Machine-learning estimates for possibly hypothetical materials (not calculations):

At the ML-r²SCAN level, CaAu4Sb (P1) shows an imaginary part of the interband dielectric function at 1.5 eV of 30.